Estimates for ideal, clean interfaces

ML-r²SCAN+rVV10 run on Cu(111) coating on SrVO3(110) (remark: this method has passed no lab check, and failed one on pairs that react) finished: interfacial cleavage energy = 1.09 J/m^2
ML-r²SCAN+rVV10 run on cubic YbPd(111)/tetragonal CuGaS2(101) junction (remark: this method failed a lab check: work of separation) finished: work of separation (WoS) = 2.02 J/m^2